However they are worded, all statements below give machine-learned estimates of the named method's results, not calculations or measurements. Some random noise has been added.

For a vacancy with one Te and three In on neighbouring lattice sites in elemental silicon (remark: all defects neutral), the surrogate HSE06 total binding energy is about 7.4 eV.
With the surrogate HSE06 functional, the pairing energy (energy cost of separating the pair) for neutral defects for a substitutional La dopant paired with F at an interstitial site (La_Si–Fᵢ) in silicon-I works out to 2.4 eV.
We report the surrogate HSE06 complex binding energy (energy cost of separating the pair) for neutral pair from neutral constituents for Ag replacing Ge adjacent to the Al interstitial (Ag_Ge–Al_i) in zinc-blende SiGe (chemically ordered alloy) as 3.05 eV.
The surrogate HSE06 functional places the sequential binding energy (energy with which the preformed neutral cluster holds one further neutral interstitial) for diamond-cubic Ge (Fd-3m) containing a single Zn interstitial attached to the C3V complex at 4.7 eV.
The surrogate HSE06 result for the attachment energy (one extra neutral interstitial joining a neutral cluster, positive if bound) of the defect in diamond cubic Si (Fd-3m) made by adding the W interstitial to the dopant-decorated vacancy SeV is 3.36 eV.
Going by surrogate HSE06, the capture energy (drop in energy on adding one neutral interstitial to the neutral cluster) for the Cr_i defect bound to a monovacancy with three In substituted in its first shell in diamond-cubic Ge (Fd-3m) should be 1.9 eV.
The surrogate HSE06 prediction for the E_b (positive = bound) for neutral defects of the complex formed by a Ni interstitial defect and a Cl interstitial defect in Si (silicon) is about 0.7 eV.
